Estimates, from a fitted model

For each compound: ML-estimated atomic volume [Å³ per atom]; ML-estimated shear modulus [GPa]; ML-estimated melting point [K]
Ti1.88Al0.12Cd is 18.36, 47, 1400
CsYbMo2O8 (space group C2/c) is 16.42, 28, 1500
NdGa3Pt is 18.95, 42, 1400
Nb3SCl7 is 22.0, 19, 940
Ba3TiO5 is 17.48, 39, 2000
Rb4KLiGa2F12 is 15.49, 21, 1100
cubic EuPt2Pb (space group Fm-3m, #225) is 21.6, 29, 1600
InAg is 20.2, 18, 670
Sc3RhB is 17.31, 53, 1500
NaPb2BH2O7 is 11.88, 26, 900
HfSi6C2N2O15 is 15.03, 36, 1400
LiRb2RhF6 is 14.30, 26, 1000
In3GaO6 is 12.17, 71, 2000
H4HgC2O4Cl2 is 13.21, 7.3, 400
Eu3Bi5O12 is 16.22, 37, 1500
SrZrB2O6 is 12.06, 51, 1900
TiMnRu is 14.03, 80, 1700
Fe3SbO4O3 is 10.86, 80, 1700
GdSn0.55Ge1.45 is 22.3, 38, 1400
Cl2Cr5K4S16 is 22.6, 15, 1000
Nd3Sm2Cr3CdO13 is 12.40, 80, 2200
orthorhombic RbDy2AgS4 (space group Cmcm, #63) is 24.4, 28, 1600
RbHgC3Cl3N3 is 22.3, 4.7, 400
Sr3TmB3O9 is 12.71, 45, 1800
Na2ZnSe2O8 is 13.61, 20, 850
Hg0.7Zn0.3S is 23.4, 21, 1200
Sr2GeRh2 is 23.3, 27, 1300
PrCuTeO is 19.82, 31, 1700
NaMgHP2O7Cl is 12.09, 33, 1000
cubic Na2LiGaH6 (space group Fm-3m, #225) is 10.54, 20, 640
La2GeB2O8 is 11.91, 64, 1700
ZnBr3Sn2O2 is 24.2, 13, 770